Approximate values: calculated results with some random noise added.

According to approximate r²SCAN, the E(solute at interface) − E(solute in bulk InP) for N in place of As or P at the interface of In0.5Al0.5As on InP(001) (0.72×10¹⁴ per cm²) equals -0.47 eV.
Approximate HSE | Mg on Hf's site next to Ta on Hf's site in HfO2 (Pca21) | ε(2-/1-) − E$_v$ | about 4.28 eV
For the CBO (film − the substrate) of the BeF$_2$(10$\bar{1}$1) (P3$_1$21)/CsCl(110) (Pm$\bar{3}$m) heterojunction, approximate r²SCAN+rVV10 with HSE06 band edges yields -0.35 eV.
We report the approximate r²SCAN E$_b$ (B$_\text{Ga}^{×}$ + O$_\text{As}^{•}$ -> (B$_\text{Ga}$–O$_\text{As}$)$^{•}$, positive = bound) for B replacing Ga paired with O replacing As in zinc-blende GaAs as -0.1 eV.
Modelling Se substituting for Ge or Si at the Si/Si$_{0.75}$Ge$_{0.25}$(001) interface (1.66×10¹⁴ per cm²) (remark: the alloy is an ordered stand-in) with approximate HSE, one finds that the interface segregation energy E$_{seg}$ with respect to bulk Si is 0.01 eV.
Evaluating the VBO (first layer − the second layer) for the In$_x$Ga$_{1-x}$As (x = 0.75)/In$_x$Al$_{1-x}$Sb (x = 0.0625) interface grown on GaSb(001) with approximate HSE06+SOC gives about -0.1 eV.
Entry for Be replacing Ge or Si at the interface between Si$_{0.5}$Ge$_{0.5}$ and the Si(110) substrate (1.19×10¹⁴ per cm²) (remark: the alloy is an ordered stand-in): approximate r²SCAN E(solute at interface) − E(solute in bulk Si$_{0.5}$Ge$_{0.5}$) = about 0.05 eV.
The n-type Schottky barrier obtained with approximate r²SCAN with HSE06 band edges for Lu on a BeTe(001) substrate (remark: this method failed a lab check: a barrier's change between two contacts on one III–V crystal; this method failed a lab check: a barrier's change between two nitrides or other such compounds on Si or Ge) is about 0.86 eV.
